- MgAg(110)/copper tantalum selenide (100) contact: ML-r²SCAN+rVV10 with HSE06 band edges (remark: this method failed a lab check) n-SBH 0.68 eV